Surrogate-model predictions

bixbyite In2O3, tantalum-on-indium substitution paired with an oxygen-site vacancy | ML-estimated HSE06 | binding energy Eb (Ta_In²⁺ + V_O⁺ + e⁻ ⇌ (Ta_In-V_O)²⁺, positive if bound): -0.44 eV
beta-Si3N4 (P6_3/m, hexagonal), iron-on-silicon substitution paired with a silicon-site vacancy | ML-HSE06 | binding energy Eb (Fe_Si⁰ + V_Si⁰ ⇌ (Fe_Si-V_Si)⁰, positive if bound): 0.97 eV
ordered Hf0.5Zr0.5O2 (Pc, monoclinic), sulfur-on-oxygen substitution paired with a tungsten-on-zirconium substitution, ordered alloy | ML-predicted HSE06 | binding energy Eb (S_O²⁺ + W_Zr²⁺ ⇌ (S_O-W_Zr)⁴⁺, positive if bound): -0.1 eV
rhombohedral LaAlO3 (R-3c), In on La's site next to interstitial Cr | ML-estimated HSE06 | binding energy Eb (In_La⁰ + Cr_i³⁺ ⇌ (In_La-Cr_i)³⁺, positive if bound): 0.64 eV